Machine-learning estimates, not calculations

| formula | method | ideal work of separation (W_sep) [J/m^2] |
|---|---|---|
| orthorhombic CaTi2O4(001)/tetragonal NbP(001) interface | ML-r2SCAN+rVV10 | 2.5 |